ML estimates for possibly hypothetical materials (not calculations):

Calculations on Mo3RuF3 (C2/c, no. 15) with ML-HSE06 hybrid DFT yield an estimated band gap of 0.00 eV.
Calculations on Bi2Sn2O5 (Pm-3m, no. 221) with ML-r2SCAN, quasi-harmonic to first order yield a mean linear thermal expansion at 300 K by r2SCAN of 16.2 10⁻⁶/K.
With ML-r2SCAN meta-GGA, we obtain for Ba2Sr3Pa6Sb4O30 (P-31m) (remark: without LO-TO splitting) a top optical phonon of 765 cm⁻¹.
With ML-r2SCAN meta-GGA, we obtain for Fe6Ni3B4Ir9W2 (P2/m, no. 10) a plasma frequency of 2.77 eV.
Calculations on amorphous Si52Y26Co22 oxide with ML-r2SCAN+rVV10 (remark: a learned potential made the glass) yield a Young's modulus of 82 GPa.
With ML-r2SCAN meta-GGA, we obtain for amorphous La0.71Al0.29O1.5 (remark: a learned potential made the glass) a static dielectric constant of 21.5.
With ML-r2SCAN meta-GGA, we obtain for strontium dissolved at low concentration in Ni (Fm-3m, no. 225) a heat of solution from its element of 3.68 eV.
Calculations on the (01-11) surface plane of Li4Ca4Si2Te5 (P-3m1, no. 164) with ML-r2SCAN meta-GGA yield a surface energy of 0.42 J/m².